Machine-learning estimates, not calculations

We ran surrogate HSE06 on the Be(Ga)-Ba(Ga) complex in GaN and found that its pair binding energy for Ba(Ga)^{+} + Be(Ga)^{0} -> (Ba(Ga)–Be(Ga))^{+} (positive if bound) is 1.5 eV. When the Al(Si)-Ag(Si) complex in Si is calculated with ML-estimated HSE06, the pair binding energy for Ag(Si)^{+} + Al(Si)^{-} + h⁺ -> (Ag(Si)–Al(Si))^{+} (positive if bound) is 1.32 eV. When the Ba(Zr)-As(O) complex in baddeleyite (ZrO2) is calculated with ML-HSE06, the pair binding energy for As(O)^{5+} + Ba(Zr)^{2-} -> (As(O)–Ba(Zr))^{3+} (positive if bound) is 3.49 eV. We ran estimated HSE06 on the Cu(i)-P(Si) complex in alpha-quartz SiO2 and found that its pair binding energy for neutral defects (positive if bound) is 3.88 eV. We ran ML-estimated HSE06 on interstitial Mn next to interstitial N in diamond-cubic Ge [Fd-3m] and found that its pair binding energy for neutral defects (positive if bound) is 1.9 eV. We ran ML-estimated HSE06 on the N(B)-Li(B) complex in h-BN [P6_3/mmc, no. 194] and found that its pair binding energy for neutral defects (positive if bound) is 3.37 eV. When the Se(C)-As(Si) complex in 4H-SiC [P6_3mc, no. 186] is calculated with surrogate HSE06, the pair binding energy for As(Si)^{+} + Se(C)^{0} -> (As(Si)–Se(C))^{+} (positive if bound) is 0.71 eV. We ran surrogate HSE06 on the H(i)-Al(W) complex in 2H-WSe2 [P6_3/mmc, no. 194] and found that its pair binding energy for n-type limit, EF = Ec (positive if bound) is 1.22 eV. When C on O's site next to Mn on Ti's site in rutile TiO2 [P42/mnm] is calculated with ML-estimated HSE06 (remark: shallow levels aren't counted), the (3+/+) CTL above the VBM is 2.63 eV. We ran ML-HSE06 on Ti migration by the vacancy mechanism in GaSb [F-43m] (zinc-blende, on Ga's site, paired with a vacancy of Ga, charge -2) and found that its migration barrier is 1.86 eV. We ran ML-HSE06 on the Si(Ga)-As(O) complex in beta-Ga2O3 [C2/m, no. 12] (remark: shallow levels aren't counted) and found that its (7+/6+) CTL above the VBM is 0.03 eV. We ran ML-estimated HSE06 on the N(O)-Ba(Cu) complex in cuprite (Cu2O) and found that its pair binding energy for Ba(Cu)^{+} + N(O)^{-} -> (Ba(Cu)–N(O))^{0} (positive if bound) is 0.56 eV. When the N(i)-Lu(Mg) complex in MgO is calculated with ML-HSE06, the pair binding energy for Lu(Mg)^{+} + N(i)^{0} -> (Lu(Mg)–N(i))^{+} (positive if bound) is 0.21 eV. We ran ML-estimated HSE06 on the Zr(Al)-As(O) complex in alpha-Al2O3 (remark: shallow levels aren't counted) and found that its (2+/+) CTL below the CBM is 5.87 eV. We ran surrogate HSE06 on the Cl(i)-Zn(Ga) complex in GaAs (remark: shallow levels aren't counted) and found that its (-/2-) CTL above the VBM is 1.09 eV. We ran ML-estimated HSE06 on the Si(O)-K(Hf) complex in monoclinic HfO2 [P2_1/c, no. 14] and found that its pair binding energy for n-type limit, EF = Ec (positive if bound) is -0.95 eV. We ran surrogate HSE06 on the K(In)-Ca(In) complex in InP and found that its pair binding energy for p-type limit, EF = Ev (positive if bound) is 0.62 eV. When the Y(Ge)-Ga(Ge) complex in rutile GeO2 [P4_2/mnm, no. 136] is calculated with estimated HSE06 (remark: shallow levels aren't counted), the (+/0) CTL above the VBM is 0.17 eV. When the Te(N)-Li(Al) complex in AlN is calculated with ML-HSE06 (remark: shallow levels aren't counted), the (+/0) CTL above the VBM is 1.91 eV. When Nb on Sn's site next to interstitial N in rutile SnO2 [P42/mnm] is calculated with estimated HSE06, the pair binding energy for Nb(Sn)^{+} + N(i)^{-} -> (Nb(Sn)–N(i))^{0} (positive if bound) is 1.31 eV. When the Mg(Hf)-In(Hf) complex in HfZrO4 [Pc, no. 7] (ordered alloy) is calculated with ML-predicted HSE06 (remark: shallow levels aren't counted), the (0/-) CTL above the VBM is 0.97 eV. When diffusion of Te-site O via Te vacancies in CdTe (2- charge state) is calculated with estimated r2SCAN, the migration barrier is 1.98 eV. When the F(Te)-C(Zn) complex in ZnTe is calculated with ML-HSE06 (remark: shallow levels aren't counted), the (+/-) CTL above the VBM is 1.45 eV. We ran ML-HSE06 on the H(i)-In(La) complex in hexagonal La2O3 and found that its pair binding energy for In(La)^{0} + H(i)^{-} -> (In(La)–H(i))^{-} (positive if bound) is 0.33 eV. We ran ML-estimated HSE06 on the Vac(Zn)-Ge(Zn) complex in ZnO and found that its pair binding energy for neutral defects (positive if bound) is 5.2 eV. When Cr migration by the interstitial mechanism in YF3 [Pnma] (orthorhombic, charge +3) is calculated with ML-estimated r2SCAN, the migration barrier is 1.82 eV. When Pt hopping between interstitial positions in bixbyite Sc2O3 [Ia-3, no. 206] (2+ charge state) is calculated with estimated HSE06, the migration barrier is 2.1 eV. We ran ML-predicted HSE06 on the Hf(Ti)-Ag(Sr) complex in antiferrodistortive SrTiO3 and found that its pair binding energy for Fermi level at the host's own trapped hole's level (positive if bound) is 0.06 eV.